Neural-network predictions for known or invented materials:

With ML-r2SCAN, we obtain for indium tantalate [Pnc2] (at a temperature of 300 K) an isotopically pure κ<sub>ph</sub> of 11.0 W m⁻¹ K⁻¹. Calculations on Ta<sub>3</sub>GaO<sub>9</sub> [P2<sub>1</sub>/m] with ML-r2SCAN yield an isotropic average of the lattice thermal conductivity tensor at room temperature without isotopic disorder (phonon Boltzmann equation, r2SCAN meta-GGA) of 3.7 W m⁻¹ K⁻¹. With ML-r2SCAN, we obtain for C5H4 [I-42m] an isotropic average of the lattice thermal conductivity tensor at room temperature without isotopic disorder (phonon Boltzmann equation, r2SCAN meta-GGA) of 6.7 W m⁻¹ K⁻¹. With ML-r2SCAN+rVV10, we obtain for Hg<sub>3</sub>MgTe<sub>4</sub> [I-42m] (at a temperature of 300 K) an isotopically pure κ<sub>ph</sub> of 0.48 W m⁻¹ K⁻¹. With ML-r2SCAN, we obtain for Hg<sub>3</sub>Mg<sub>5</sub>Hf<sub>2</sub>Se<sub>6</sub>S<sub>6</sub> [Cmc2<sub>1</sub>] (at a temperature of 300 K) an isotopically pure κ<sub>ph</sub> of 1.00 W m⁻¹ K⁻¹. Calculations on praseodymium orthotantalate [C2/c] with ML-r2SCAN yield an isotropic average of the lattice thermal conductivity tensor at room temperature without isotopic disorder (phonon Boltzmann equation, r2SCAN meta-GGA) of 4.2 W m⁻¹ K⁻¹. With ML-r2SCAN+rVV10, we obtain for ZnLi<sub>2</sub>SiTe<sub>2</sub>Se<sub>2</sub> [Fmm2] (at a temperature of 300 K) an isotopically pure κ<sub>ph</sub> of 5.7 W m⁻¹ K⁻¹. Calculations on iron oxychloride [Pmn2<sub>1</sub>] (at a temperature of 300 K) with ML-r2SCAN+U yield an isotopically pure κ<sub>ph</sub> of 5.9 W m⁻¹ K⁻¹. Calculations on Os<sub>2</sub>Mo<sub>4</sub>Tl<sub>9</sub>Cl<sub>27</sub> [Fmm2] (at a temperature of 300 K) with ML-r2SCAN+U+rVV10 yield an isotopically pure κ<sub>ph</sub> of 0.290 W m⁻¹ K⁻¹. Calculations on AgUY<sub>2</sub>Ge<sub>23</sub>Te<sub>6</sub>O<sub>47</sub> [P4<sub>2</sub>/mnm] with ML-r2SCAN yield an isotropic average of the lattice thermal conductivity tensor at room temperature without isotopic disorder (phonon Boltzmann equation, r2SCAN meta-GGA) of 2.75 W m⁻¹ K⁻¹. With ML-r2SCAN+rVV10, we obtain for beryllium selenide [P3<sub>2</sub>21] an isotropic average of the lattice thermal conductivity tensor at room temperature without isotopic disorder (phonon Boltzmann equation, r2SCAN meta-GGA) of 30.9 W m⁻¹ K⁻¹. Calculations on Li2TiTe3 [C2/m] with ML-r2SCAN yield an isotropic average of the lattice thermal conductivity tensor at room temperature without isotopic disorder (phonon Boltzmann equation, r2SCAN meta-GGA) of 1.25 W m⁻¹ K⁻¹. Calculations on Mg2Zn3TeS4 [Pmma] with ML-r2SCAN+rVV10 yield an isotropic average of the lattice thermal conductivity tensor at room temperature without isotopic disorder (phonon Boltzmann equation, r2SCAN meta-GGA) of 8.5 W m⁻¹ K⁻¹. Calculations on AlYBa<sub>2</sub>Te<sub>5</sub> [Pmmn] with ML-r2SCAN yield an isotropic average of the lattice thermal conductivity tensor at room temperature without isotopic disorder (phonon Boltzmann equation, r2SCAN meta-GGA) of 0.97 W m⁻¹ K⁻¹. Calculations on Ti<sub>7</sub>ZrNa<sub>16</sub>Te<sub>8</sub>Se<sub>16</sub> [C2/m] (at a temperature of 300 K) with ML-r2SCAN+rVV10 yield an isotopically pure κ<sub>ph</sub> of 0.81 W m⁻¹ K⁻¹. Calculations on Co<sub>2</sub>CrLiGe<sub>3</sub>O<sub>10</sub> [C2/c] (at a temperature of 300 K) with ML-r2SCAN+U yield an isotopically pure κ<sub>ph</sub> of 8.9 W m⁻¹ K⁻¹. With ML-r2SCAN, we obtain for AgLi<sub>2</sub>AsS<sub>4</sub> [I-42m] an isotropic average of the lattice thermal conductivity tensor at room temperature without isotopic disorder (phonon Boltzmann equation, r2SCAN meta-GGA) of 1.51 W m⁻¹ K⁻¹. Calculations on RhGeS [P2<sub>1</sub>] (at a temperature of 300 K) with ML-r2SCAN+rVV10 yield an isotopically pure κ<sub>ph</sub> of 20.5 W m⁻¹ K⁻¹. Calculations on Ba3CaPt2Cl8 [Cmcm] (at 300 K) with ML-r2SCAN+rVV10 yield an isotopically pure κ<sub>ph</sub> of 0.66 W m⁻¹ K⁻¹. With ML-r2SCAN+rVV10, we obtain for CuRbTe [P6<sub>3</sub>/mmc] (at a temperature of 300 K) an isotopically pure κ<sub>ph</sub> of 2.88 W m⁻¹ K⁻¹. Calculations on AgCdInSe3 [P1] (temperature: 300) with ML-r2SCAN+rVV10 yield an isotropic average of the lattice thermal conductivity tensor at room temperature without isotopic disorder (phonon Boltzmann equation, r2SCAN meta-GGA) of 0.84 W m⁻¹ K⁻¹. Calculations on CdTi<sub>2</sub>BaC<sub>3</sub>N<sub>8</sub> [P-42<sub>1</sub>c] (at a temperature of 300 K) with ML-r2SCAN yield an isotopically pure κ<sub>ph</sub> of 1.51 W m⁻¹ K⁻¹. Calculations on TiY<sub>3</sub>O<sub>6</sub> [C2/m] (at a temperature of 300 K) with ML-r2SCAN+U yield an isotopically pure κ<sub>ph</sub> of 5.8 W m⁻¹ K⁻¹. With ML-r2SCAN, we obtain for Ga<sub>4</sub>CaSr<sub>7</sub>Ra<sub>4</sub>O<sub>16</sub>F<sub>4</sub> [I4/mcm] (at a temperature of 300 K) an isotopically pure κ<sub>ph</sub> of 1.71 W m⁻¹ K⁻¹. With ML-r2SCAN, we obtain for Cr<sub>2</sub>FeSe<sub>4</sub> [C2/m] (at a temperature of 300 K) an isotopically pure κ<sub>ph</sub> of 3.3 W m⁻¹ K⁻¹. Calculations on SnMgGeF<sub>8</sub> [Pbcm] (at a temperature of 300 K) with ML-r2SCAN yield an isotopically pure κ<sub>ph</sub> of 1.22 W m⁻¹ K⁻¹. With ML-r2SCAN, we obtain for AlZnON [Pmc2<sub>1</sub>] (at a temperature of 300 K) an isotopically pure κ<sub>ph</sub> of 28.1 W m⁻¹ K⁻¹. With ML-r2SCAN+U, we obtain for GaPO<sub>4</sub>·I<sub>2</sub>O [C2/c] (at a temperature of 300 K) an isotopically pure κ<sub>ph</sub> of 1.60 W m⁻¹ K⁻¹. With ML-r2SCAN+rVV10, we obtain for NdBe2BN3H [P-62c] (at 300 K) an isotopically pure κ<sub>ph</sub> of 14.2 W m⁻¹ K⁻¹. With ML-r2SCAN, we obtain for Zn7In2Te9 [P3m1] (at 300 K) an isotopically pure κ<sub>ph</sub> of 4.0 W m⁻¹ K⁻¹. With ML-r2SCAN+rVV10, we obtain for GaHg<sub>2</sub>AgTe<sub>4</sub> [I-42m] an isotropic average of the lattice thermal conductivity tensor at room temperature without isotopic disorder (phonon Boltzmann equation, r2SCAN meta-GGA) of 0.57 W m⁻¹ K⁻¹. Calculations on La<sub>2</sub>S<sub>6</sub>O<sub>21</sub> [P-1] (at a temperature of 300 K) with ML-r2SCAN yield an isotopically pure κ<sub>ph</sub> of 0.77 W m⁻¹ K⁻¹.